Machine-learning estimates, not calculations

compound & space group & case & functional & remark & result \\
\hline
Ge & - & tellurium substitutional adjacent to an oxygen interstitial defect & ML-estimated HSE06 hybrid DFT & - & binding energy (positive if they attract) (between neutral defects) 0.11 eV \\
diamond (C) & - & boron substitutional adjacent to a cobalt substitutional & ML-predicted HSE06 hybrid DFT & - & binding energy (positive if they attract) (B_C(-1) + Co_C(-1) → B_C–Co_C(-2)) -1.74 eV \\
AlN & - & interstitial manganese diffusion, q=0 & ML-estimated r2SCAN meta-GGA & - & migration barrier 1.23 eV \\
monoclinic HfO2 & P21/c & F on O's site next to La on Hf's site & estimated HSE06 hybrid DFT & - & binding energy (positive if they attract) (F_O(+1) + La_Hf(+1) → F_O–La_Hf(+2)) 0.18 eV \\
GaSb & F-43m & Ru migration by the interstitial mechanism, zinc-blende, charge 0 & ML-predicted HSE06 hybrid DFT & - & migration barrier 0.74 eV \\
bixbyite In$_{2}$O$_{3}$ & - & phosphorus on the oxygen site adjacent to tin on the indium site & surrogate HSE06 hybrid DFT & - & binding energy (positive if they attract) (P_O(+3) + Sn_In(+1) → P_O–Sn_In(+4)) -0.91 eV \\
ZnSe & F-43m & P migration by the interstitial mechanism, zinc-blende, charge -1 & ML-r2SCAN meta-GGA & - & migration barrier 0.81 eV \\
alpha-SnO & - & sodium on the tin site adjacent to zirconium on the tin site & estimated HSE06 hybrid DFT & - & binding energy (positive if they attract) (Na_Sn(-1) + Zr_Sn(0) + h⁺ → Na_Sn–Zr_Sn(0)) 0.1 eV \\
wurtzite GaN & P63mc & vacancy of Ga next to interstitial Li & ML-HSE06 hybrid DFT & - & binding energy (positive if they attract) (between neutral defects) 3.62 eV \\
rutile GeO$_{2}$ & P4$_{2}$/mnm & manganese on the germanium site adjacent to a cobalt interstitial defect & estimated HSE06 hybrid DFT & shallow levels aren't counted & transition level above valence band (+3/+2) 0.38 eV \\
2H-WSe$_{2}$ & P6$_{3}$/mmc & silicon on the tungsten site adjacent to a tungsten vacancy & ML-HSE06 hybrid DFT & - & binding energy (positive if they attract) (between neutral defects) 0.82 eV \\
β-Ga2O3 & C2/m & Ge on Ga's site next to interstitial Mn & ML-predicted HSE06 hybrid DFT & - & binding energy (positive if they attract) (Ge_Ga(+1) + Mn_i(+3) → Ge_Ga–Mn_i(+4)) -1.12 eV \\